Properties predicted by machine learning for known or invented materials

Within ML-DFT (r2SCAN), Y2Sr2Ir [P4/mmm] is found to have an Im ε_inter at ħω = 3 eV of 6.61. Within ML-DFT (r2SCAN), TmPdGe [P-62m, No. 189] is found to have an Im ε_inter at ħω = 3 eV of 12.9. Within ML-DFT (r2SCAN), Mn7Ir [R-3m, No. 166] is found to have an Im ε_inter at ħω = 3 eV of 16.6. Zr3Te4 [Cmmm, No. 65] was studied in ML-DFT (r2SCAN), where its Im ε_inter at ħω = 3 eV equals 7.9. OAu6Sn2 [C2/m, No. 12] was studied in ML-DFT (r2SCAN), where its Im ε_inter at ħω = 3 eV equals 10.9. Pd8Zr12N9 [R-3, No. 148] was studied in ML-DFT (r2SCAN), where its Im ε_inter at ħω = 3 eV equals 10.4. Zn45Ag6Sn4Ge5 [Fmmm, No. 69] was studied in ML-DFT (r2SCAN), where its Im ε_inter at ħω = 3 eV equals 10.1. Within ML-DFT (r2SCAN), BaRh2Zn [R-3m] is found to have an Im ε_inter at ħω = 3 eV of 10.9. Ca2LaY5Te8 [R-3m, No. 166] was studied in ML-r²SCAN+rVV10, where its Im ε_inter at ħω = 3 eV equals 2.22. PrRuTe6 [Cm] was studied in ML-DFT (r2SCAN), where its Im ε_inter at ħω = 3 eV equals 15.0. Within ML-DFT (r2SCAN), CaIrAl2 [Cmcm, No. 63] is found to have an Im ε_inter at ħω = 3 eV of 7.9. Cu2SeF [C2/m, No. 12] was studied in ML-DFT (r2SCAN), where its Im ε_inter at ħω = 3 eV equals 2.44. Within ML-DFT (r2SCAN), TaPd5Zn [P4/mmm, No. 123] is found to have an Im ε_inter at ħω = 3 eV of 23.5. Within ML-DFT (r2SCAN), Ag2Ni3S8 [C2/m, No. 12] is found to have an Im ε_inter at ħω = 3 eV of 8.3. Within ML-DFT (r2SCAN), Nb2V17Ni3Pt6 [P3m1] is found to have an Im ε_inter at ħω = 3 eV of 20.5. Within ML-DFT (r2SCAN), Hf2ZrPd4As4 [Pm] is found to have an Im ε_inter at ħω = 3 eV of 15.3. Ba4Rh [I4/m, No. 87] was studied in ML-DFT (r2SCAN), where its Im ε_inter at ħω = 3 eV equals 6.87. SrSc2Al2Cu10S [Immm, No. 71] was studied in ML-DFT (r2SCAN), where its Im ε_inter at ħω = 3 eV equals 9.3. Within ML-DFT (r2SCAN), Y4PdSbO2 [P2/m, No. 10] is found to have an Im ε_inter at ħω = 3 eV of 8.1. Sn5AgZn4 [P4/mmm, No. 123] was studied in ML-DFT (r2SCAN), where its Im ε_inter at ħω = 3 eV equals 9.7. Within ML-DFT (r2SCAN), Ni3Sb2 [Ibam] is found to have an Im ε_inter at ħω = 3 eV of 11.3. Within ML-DFT (r2SCAN), Ca2Mg2AlZnGa [C2, No. 5] is found to have an Im ε_inter at ħω = 3 eV of 9.7. Within ML-DFT (r2SCAN), Zn2MgGa2 [P4/mbm, No. 127] is found to have an Im ε_inter at ħω = 3 eV of 9.3. Within ML-r²SCAN+rVV10, YMg2Sb2 [P-3m1, No. 164] is found to have an Im ε_inter at ħω = 3 eV of 13.8. Within ML-DFT (r2SCAN), Cr8AgAs3 [P4/mmm, No. 123] is found to have an Im ε_inter at ħω = 3 eV of 16.9. Within ML-DFT (r2SCAN), Nb2CuNi2Ru2Rh [Amm2] is found to have an Im ε_inter at ħω = 3 eV of 28.8. Within ML-DFT (r2SCAN), SrRu2InSi [P4/nmm, No. 129] is found to have an Im ε_inter at ħω = 3 eV of 10.4. AlYIr [Pnma, No. 62] was studied in ML-DFT (r2SCAN), where its Im ε_inter at ħω = 3 eV equals 14.5. Within ML-DFT (r2SCAN), CrSr2In [I4/mmm, No. 139] is found to have an Im ε_inter at ħω = 3 eV of 6.75. CaNiPt4 [Cmmm, No. 65] was studied in ML-DFT (r2SCAN), where its Im ε_inter at ħω = 3 eV equals 11.2. Within ML-DFT (r2SCAN), ScMgTi [P63/mmc] is found to have an Im ε_inter at ħω = 3 eV of 10.3. Ni6AgAl [Pmm2, No. 25] was studied in ML-DFT (r2SCAN), where its Im ε_inter at ħω = 3 eV equals 9.2.